Formula; Symmetry; Method; Abbe number V_d
PF5; P63/mmc; ML-r2SCAN+rVV10 shifted to the HSE06 gap; 130
BaCa3YC3F9; P-1, #2; ML-r2SCAN shifted to the HSE06 gap; 27.0
NaAg2DyBr6; R3, #146; ML-r2SCAN+U shifted to the HSE06 gap; 25.6
C14H12CoN8; P-1, #2; ML-r2SCAN+rVV10 shifted to the HSE06 gap; 24.1
As4N4F8; P2_1/c, #14; ML-r2SCAN+rVV10 shifted to the HSE06 gap; 40.7
LuHfIrPtSb2; R3m, #160; ML-r2SCAN+rVV10 shifted to the HSE06 gap; 7.8
Fr2PtF6; P-3m1, #164; ML-r2SCAN shifted to the HSE06 gap; 58.3
Li6CaUB2O13; Amm2; ML-r2SCAN shifted to the HSE06 gap; 35.9